| crystal | functional | remark | separation work [J/m2] |
|---|---|---|---|
| V3Sb(110)/KZnF3(100) | ML-r²SCAN+rVV10 | this method failed a lab check | 2.60 |
| Ru(10-10)/TaON(100) | ML-r²SCAN+rVV10 | this method failed a lab check | 2.30 |
| YIr2(100)/BaMoO3(100) | ML-r²SCAN+rVV10 | this method failed a lab check | 3.01 |
| P63mc BeO(0001)A on Cmcm KCuO2(110) | ML-r²SCAN+rVV10 | this method failed a lab check | 1.06 |
| Cr2AlC(10-10)/ZnGeN2(010) | ML-r²SCAN+rVV10 | this method failed a lab check | 1.66 |
| RbSmO2(10-14)/cubic HfO2(111) | ML-r²SCAN+rVV10 | this method failed a lab check | 0.93 |
| MgO2H2(0001)/Tb2O2Te(101), coincidence cell 4 | ML-r²SCAN+rVV10 | this method failed a lab check | 0.90 |
| CaS(100)/CuInS2(110), coincidence cell 2 | ML-r²SCAN+rVV10 | this method failed a lab check | 0.56 |
| ZrTe2(0001)/Zn(10-10) | ML-r²SCAN+rVV10 | this method failed a lab check | 0.50 |
| F-43m NiMnSb(111) on P4/nmm PrOBr(001) | ML-r²SCAN+rVV10 | this method failed a lab check | 0.48 |
| AgInS2(110)/NdSb(100) | ML-r²SCAN+rVV10 | this method failed a lab check | 0.80 |
| YVO4(110)/Si2N2O(110) | ML-r²SCAN+rVV10 | this method failed a lab check | 1.64 |
| Fm-3m Rb2Se(110) on Pbam Bi2Al4O9(100) | ML-r²SCAN+rVV10 | this method failed a lab check | 0.76 |
| Pm-3m TmIn3(111) on Pn-3m Cu2O(111) | ML-r²SCAN+rVV10 | this method failed a lab check | 2.01 |
| ZnSnAs2(110)/monoclinic BiVO4(010) | ML-r²SCAN+rVV10 | this method failed a lab check | 0.65 |
| BiScO3(010)/LaSeF(10-12) | ML-r²SCAN+rVV10 | this method failed a lab check | 1.38 |